Estimates, from a fitted model

# ML-estimated work function φ [eV]; ML-estimated formation enthalpy [eV per atom]; ML-estimated bulk modulus B [GPa]
NiO6: 6.42 -0.23 24.2
AgBi3Te4S: 5.07 -0.21 38.0
MgSi2: 4.29 -0.03 63
MgO5: 6.09 -0.9 32.5
Rh0.75Co0.25: 5.01 0.01 244
aluminum monosulfide (AlS): 5.64 -1.2 31.9
cubic La0.57Ca0.43B6 (Pm-3m): 2.69 -0.47 174
NaFe1.95Si0.05As2: 2.27 -0.32 47.7
Rb2Ge2As4Pt7: 2.95 -0.48 82
LiHoGe: 3.02 -0.77 66
LaNb3In3: 3.80 -0.27 102
Sn0.9172V0.0798Se: 4.73 -0.44 36.2
Mg5Pb3: 3.88 -0.14 38.2
TiCr2CuSe2S4: 5.25 -0.9 68
La1.8Sr1.2Mn2O7: 3.80 -3.0 134
Li0.5Zn0.4Si1.5Ga0.6N3: 5.24 -1.1 181